Estimates for ideal, clean interfaces

ML-r²SCAN+rVV10 gives NiAl(110) on PtCoO2(01−12) (delafossite structure) (remark: this method has passed no lab check, and failed one on pairs that react) an ideal work of separation of 2.5 J m-2. ML-r²SCAN+rVV10 gives Fm-3m Fe3Si(110) on I-42d ZnGeP2(110) (remark: this method failed a lab check: work of separation) an ideal work of separation of 2.4 J m-2. ML-r²SCAN+rVV10 gives Ga(010) on TiSi2(111) (C54 structure) (remark: this method has passed no lab check, and failed one on pairs that react) an ideal work of separation of 1.6 J m-2. ML-r²SCAN+rVV10 predicts that Fddd TiSi2(111) on Pmn21 AgCd2GaS4(100) (remark: this method failed a lab check: work of separation) has an ideal work of separation of 1 J m-2. ML-r²SCAN+rVV10 predicts that a film of NbN(10-10) (P-6m2) on Fe(110) (Im-3m) has an ideal work of separation of 3.4 J m-2. ML-r²SCAN+rVV10 gives P-421c Pd4S(100) on F-43m AlP(110) (remark: this method failed a lab check: work of separation) an ideal work of separation of 2.6 J m-2. ML-r²SCAN+rVV10 predicts that Rh(111) on C(110) (diamond structure) (remark: this method failed its lab check) has an ideal work of separation of 5 J m-2. ML-r²SCAN+rVV10 predicts that a film of Zr(0001) (P63/mmc) on NiMnSb(111) (F-43m) has an ideal work of separation of 3.4 J m-2. ML-r²SCAN+rVV10 predicts that a film of TaB2(0001) (P6/mmm) on BiTi8O7(010) (Cmmm) has an ideal work of separation of 3.6 J m-2. ML-r²SCAN+rVV10 gives a film of SrBi2O4(100) (C2/m) on CuAlTe2(110) (I-42d) an ideal work of separation of 0.9 J m-2. ML-r²SCAN+rVV10 predicts that a film of AgCl(100) (Fm-3m) on As2Te3(100) (C2/m) has an ideal work of separation of 0.4 J m-2. ML-r²SCAN+rVV10 gives a film of HoTl(111) (Pm-3m) on CoAl(111) (Pm-3m) an ideal work of separation of 3.4 J m-2. ML-r²SCAN+rVV10 gives a film of YMg(110) (Pm-3m) on NiTe2(0001) (P-3m1) an ideal work of separation of 2.1 J m-2. ML-r²SCAN+rVV10 predicts that Pm-3m TiIr3(111) on Fd-3m Pd13Te3(111) has an ideal work of separation of 3.5 J m-2. ML-r²SCAN+rVV10 gives Pm-3m BaMoO3(100) on Cmce Ba2PdF6(100) (remark: this method failed a lab check: work of separation) an ideal work of separation of 1.5 J m-2. ML-r²SCAN+rVV10 gives a film of Nb6C5(11-1) (C2/m) on TaAs(103) (I41md) an ideal work of separation of 2.7 J m-2.